Properties predicted by machine learning for known or invented materials.

According to ML-r²SCAN, Li$_5$MgIn$_2$ (space group I4/mmm, No. 139) has a formation energy with spin-orbit coupling of -0.26 eV/atom.
According to ML-r²SCAN+rVV10, K$_2$Li$_3$I$_5$ (space group C2/m, No. 12) has a formation energy with spin-orbit coupling of -1.47 eV/atom.